# Surrogate-model predictions (not first-principles results)

CoIr2O4 (space group Fd-3m, cubic) by ML-r2SCAN+U => G 53 GPa